Within ML-r2SCAN+rVV10, BeAg2SeS (space group I4cm) is found to have an average electron effective mass of 0.249 mₑ. Within ML-DFT-HSE06, copper on the indium site (CuIn) in orthorhombic Mg2InSbN4 (space group Pmn2_1) (remark: further charges may be stable) is found to have a donor level (+/0) above E_v of 0.12 eV. A neutral vacancy on the nitrogen sublattice (VN) in orthorhombic Ta2AlN (tantalum aluminum nitride) (space group Cmcm) (N-rich) was studied in ML-DFT-r2SCAN, where its energy of formation equals 2.64 eV. Within ML-DFT-r2SCAN, CdZn2S3 (space group P42/mnm) is found to have an estimated E_gap of 2.22 eV. orthorhombic intermetallic Au3V3Zn2 (space group Pmmm) was studied in ML-DFT-r2SCAN, where its G equals 50 GPa. Within ML-r2SCAN+rVV10, monoclinic La2Cl5 (lanthanum chloride) (space group P2_1/m) is found to have a formation energy per atom of -2.72 eV atom⁻¹. The (123) surface plane of orthorhombic intermetallic Sc3Zn3Ga8 (space group Immm) was studied in ML-DFT-r2SCAN, where its WF equals 4.29 eV. A vacancy on the arsenic sublattice (VAs) in orthorhombic MgSnAsP (space group I2_12_12_1) (in the growth that favours it most) was studied in ML-r2SCAN+rVV10 with HSE06 band edges (remark: further charges may be stable), where its E_form (E_F at midgap) equals 1.90 eV. Within an ML model of a learned potential, amorphous Al84Si16 oxynitride with 32% N is found to have a mass per unit volume of 2.95 g/cm3. Within ML-r2SCAN+rVV10, the ZrO2(−111) (baddeleyite structure)–Al(001) interface (remark: this method failed a lab check) is found to have an interfacial work of separation of 1.08 J m-2. the β-In0.5Al1.5O3/β-Ga1.5In0.5O3 heterojunction, (001) orientation, at the in-plane lattice constant of β-Ga2O3 was studied in an ML model of a dielectric-dependent hybrid + SOC (remark: this method failed a lab check), where its conduction band discontinuity ΔE_c (positive if higher in the second layer) equals -1.13 eV. largely disordered RhHf on amorphous ZrO2 was studied in ML-DFT-r2SCAN (remark: a learned potential made the glass), where its work of adhesion W_ad for rigid separation equals 4.37 J m-2. Within ML-DFT-r2SCAN, rhombohedral Rb3(SiO3)F (space group R-3c) is found to have an estimated E_gap of 4.11 eV. The (0001) surface plane of trigonal AcAl2Si2 (actinium aluminum silicide) (space group P-3m1) was studied in ML-DFT-r2SCAN, where its WF equals 4.15 eV. amorphous Y60C40 oxide was studied in ML-r2SCAN with HSE06's shift (remark: a learned potential made the glass; this method failed a lab check), where its estimated Tauc gap energy E_T equals 5.77 eV. rhombohedral Ca3Sc4O9 (calcium scandium oxide) (space group R32) was studied in ML-GW (G₀W₀@r2SCAN), where its estimated E_gap equals 5.99 eV.